Surrogate-model predictions

Task: estimate the surrogate r2SCAN+rVV10 result for a film of I-42m Cu2ZnGeSe4(101) on Fd-3m Si(111).
Answer: separation work 1.85 J/m^2

Task: estimate the surrogate r2SCAN+rVV10 result for a film of P4/mmm Sr2Nb5O9(001) on Fm-3m Pd(100).
Answer: separation work 2.05 J/m^2

Q: What does surrogate r2SCAN+rVV10 give for a film of I4/mmm In(110) on C2/c ZnSiO3(110) (remark: this method failed a lab check: work of separation)?
A: The separation work is 0.73 J/m^2.

Q: What does surrogate r2SCAN+rVV10 give for a film of P2_12_12_1 BaGeO3(001) on F-43m BAs(110)?
A: The separation work is 0.73 J/m^2.

Task: estimate the surrogate r2SCAN+rVV10 result for Pt(111) on BaO-terminated BaZrO3(001) (cubic perovskite type) (remark: this method failed a lab check: a work of adhesion's change between two substrates).
Answer: ideal work of separation (W_sep) 1.05 J/m^2

Q: What does surrogate r2SCAN+rVV10 give for a film of Pnma Sr2Sn(001) on Ibam SiS2(010)?
A: The separation work is 0.46 J/m^2.

Task: estimate the surrogate r2SCAN+rVV10 result for Fm-3m La(100) on P2/c ScTaO4(110) (remark: this method failed a lab check: work of separation).
Answer: separation work 1.72 J/m^2

Task: estimate the surrogate r2SCAN+rVV10 result for Sr(111) on LaPO4(001) (monazite type) (remark: this method failed a lab check: a work of adhesion's change between two substrates).
Answer: ideal work of separation (W_sep) 0.88 J/m^2